Machine-learning estimates, not calculations

{"formula": "ordered Hf0.5Zr0.5O2", "sg": "Pc", "case": "tellurium-carbon pair (Te_O–C_O), an ordered alloy", "xc": "ML-HSE06", "remark": "shallow levels aren't counted", "(0/2-) charge transition level above the VBM [eV]": 3.69}
{"formula": "baddeleyite (ZrO2)", "case": "nickel-gallium pair (Ni_i–Ga_Zr)", "xc": "ML-HSE06", "binding energy for neutral pair from neutral constituents (positive = bound) [eV]": 3.4}
{"formula": "AlAs (aluminum arsenide)", "sg": "F-43m", "case": "beryllium hopping between interstitial positions, zinc-blende, charge state +2", "xc": "estimated HSE06", "migration barrier [eV]": 0.47}
{"formula": "4H-SiC", "case": "selenium-chromium pair (Se_C–Cr_C)", "xc": "surrogate HSE06", "binding energy for (Cr_C–Se_C)•••• from Cr_C•• + Se_C•• (positive = bound) [eV]": -1.33}
{"formula": "α-Al2O3", "sg": "R-3c", "case": "Sc on Al's site next to Y on Al's site", "xc": "surrogate HSE06", "binding energy for n-type limit, E_F = E_c (positive = bound) [eV]": 0.82}
{"formula": "wurtzite GaN", "sg": "P6_3mc", "case": "silicon-fluorine pair (Si_N–F_N)", "xc": "ML-HSE06", "remark": "shallow levels aren't counted", "(2+/+) charge transition level above the VBM [eV]": 0.56}
{"formula": "periclase (MgO)", "case": "beryllium-tellurium pair (Be_i–Te_O)", "xc": "ML-predicted HSE06", "remark": "shallow levels aren't counted", "(4+/2+) charge transition level below the CBM [eV]": 5.81}
{"formula": "β-Si3N4", "case": "carbon-boron pair (C_Si–B_Si)", "xc": "ML-predicted HSE06", "binding energy for neutral pair from neutral constituents (positive = bound) [eV]": 0.92}
{"formula": "HfO2 (hafnium oxide)", "sg": "Pca2_1", "case": "tellurium hopping between interstitial positions, polar orthorhombic, charge state -2", "xc": "surrogate HSE06", "migration barrier [eV]": 1.24}
{"formula": "TiO2 (titanium oxide)", "sg": "I4_1/amd", "case": "tantalum hopping between interstitial positions, anatase, charge state +5", "xc": "ML-r2SCAN", "migration barrier [eV]": 2.31}
{"formula": "zinc-blende GaAs", "sg": "F-43m", "case": "carbon-selenium pair (C_i–Se_As)", "xc": "surrogate HSE06", "binding energy for E_F = E_v + E_g/2 (positive = bound) [eV]": 0.29}
{"formula": "w-AlN", "case": "hafnium-arsenic pair (Hf_Al–As_N)", "xc": "estimated HSE06", "binding energy for E_F = E_v + E_g/2 (positive = bound) [eV]": 0.06}
{"formula": "quartz (SiO2)", "sg": "P3_221", "case": "gallium-carbon pair (Ga_O–C_Si)", "xc": "estimated HSE06", "remark": "shallow levels aren't counted", "(2+/+) charge transition level below the CBM [eV]": 5.98}
{"formula": "InP", "sg": "F-43m", "case": "Lu migration by the vacancy mechanism, zinc-blende, on In's site, paired with a vacancy of In, charge -3", "xc": "ML-r2SCAN", "migration barrier [eV]": 1.74}
{"formula": "zinc-blende GaP", "sg": "F-43m", "case": "vacancy-indium pair (V_P–In_Ga)", "xc": "ML-estimated HSE06", "remark": "shallow levels aren't counted", "(+/-) charge transition level above the VBM [eV]": 1.17}
{"formula": "alpha-Ge", "case": "fluorine-nitrogen pair (F_i–N_Ge)", "xc": "estimated HSE06", "binding energy for E_F = E_v + E_g/2 (positive = bound) [eV]": 1.06}